## Hg₆S₅Se [#12]
ML-hybrid DFT (HSE06) results
predicted VBM–CBM gap: 0.1 eV

## Ba₃Ca₂Ge₁₀Pt₁₀ [#119]
ML-DFT (r2SCAN) results
formation energy: -0.8 eV/atom

## CuK₂O₈Se₂(0 1 1̄) surface [#2], from the bulk band edges
ML-r2SCAN+rVV10 results
valence band maximum below the vacuum level: 6.7 eV

## monolayer Bi2Se3 on Ag(110)
ML-r2SCAN+rVV10 results
unrelaxed W_sep: 0.8 J/m^2

## melilite-type Ge₂OS₆Sr₂Zn(1 0 0) surface, from the bulk band edges
ML-DFT (r2SCAN) results
valence band maximum below the vacuum level: 6.8 eV

## CdHf₂Sn₃ [#82]
ML-DFT (r2SCAN) results
predicted VBM–CBM gap: 0.0 eV

## Hf₂O₆Pd [#15]
ML-hybrid DFT (HSE06) results
predicted VBM–CBM gap: 2.7 eV

## HfO₄Sr₂(0 0 1) surface [#139]
ML-r2SCAN+U results
valence band maximum below the vacuum level: 4.5 eV